Learned estimates of DFT results for possibly hypothetical materials (not calculations)

With ML-DFT (r2SCAN), we obtain for the Ni3Re–amorphous SiO2 interface (remark: a learned potential made the glass; this method failed a lab check) an effective work function of 4.32 eV.

With ML-DFT (r2SCAN), we obtain for the LaSb–amorphous HfO2 interface (remark: a learned potential made the glass; this method failed a lab check) an effective work function of 3.37 eV.

Calculations on the Lu3Al–amorphous Al2O3 interface, interfacial oxygen 2 nm⁻² with ML-DFT (r2SCAN) (remark: a learned potential made the glass; this method failed a lab check) yield an effective work function of 3.38 eV.

With ML-DFT (r2SCAN), we obtain for the largely disordered Ba3Al–amorphous Al2O3 interface (remark: a learned potential made the glass; this method failed a lab check) an effective work function of 3.13 eV.

Calculations on the PtZr–amorphous Al2O3 interface with ML-DFT (r2SCAN) (remark: a learned potential made the glass; this method failed a lab check) yield an effective work function of 3.86 eV.

Calculations on SbTa on amorphous SiO2 with ML-DFT (r2SCAN) (remark: a learned potential made the glass; this method failed a lab check) yield an effective work function of 4.55 eV.

Calculations on Mg3Al on amorphous Al2O3 with ML-DFT (r2SCAN) (remark: a learned potential made the glass; this method failed a lab check) yield an effective work function of 3.39 eV.

Calculations on the Rh3Be–amorphous SiO2 interface with ML-DFT (r2SCAN) (remark: a learned potential made the glass; this method failed a lab check) yield an effective work function of 4.60 eV.